| Crystal | Space group | System | Theory | E_f [eV] |
|---|---|---|---|---|
| Na2F5 | P-1 | neutral Na vacancy defect, Na-rich | ML-DFT-r2SCAN | 6.3 |
| Ta4B5CO | P4332 | neutral B vacancy, B-rich | ML-DFT-r2SCAN | 0.2 |
| BaFeSi4O10 | P4/nmm | neutral O vacancy defect, O-rich | ML-r2SCAN+U | 5.6 |
| Cu2GeTe3 | Imm2 | neutral Cu vacancy, Cu-rich | ML-DFT-r2SCAN | 0.2 |